Neural-network predictions for real and hypothetical materials (not calculations).

Ir2HfY3 (Fd-3m, no. 227) / ML-r2SCAN meta-GGA / reflectance (650 nm) 49.4 %
PtY2 (P63/mmc, no. 194) / ML-r2SCAN meta-GGA / reflectance (650 nm) 51.4 %
Zn7Au2Th3 (P-6m2, no. 187) / ML-r2SCAN meta-GGA / reflectance (650 nm) 65.0 %
Zr4Ag6B3O7 (Pnc2) / ML-r2SCAN meta-GGA / reflectance (650 nm) 47.2 %